Values estimated by a neural network for possibly hypothetical materials (not calculations):

[ML-r²SCAN+rVV10] KGaTe2 (space group I4/mcm, No. 140), at 300 K: lattice thermal conductivity = 2.01 W/(m K)
[ML-r²SCAN] Bi7Nb3O18 (space group P1, No. 1), at 300 K: lattice thermal conductivity = 1.09 W/(m K)
[ML-r²SCAN] BaLaTi2O5N (space group Pmc21, No. 26), at 300 K: lattice thermal conductivity = 3.27 W/(m K)
[ML-r²SCAN+U] Sr2CoTaO6 (space group C2, No. 5), at 300 K: lattice thermal conductivity = 3.50 W/(m K)
[ML-r²SCAN+U] Ca3Tl2Cr3BrO12 (space group P-3, No. 147), at 300 K: lattice thermal conductivity = 0.84 W/(m K)
[ML-r²SCAN] YBiV2O8 (space group I-4m2, No. 119), at 300 K: lattice thermal conductivity = 3.34 W/(m K)
[ML-r²SCAN+rVV10] ordered SnTe0.25Se0.75 (space group Pm, No. 6), at 300 K: lattice thermal conductivity = 1.23 W/(m K)
[ML-r²SCAN] HfTc3O8 (space group Cm, No. 8), at 300 K: lattice thermal conductivity = 13.1 W/(m K)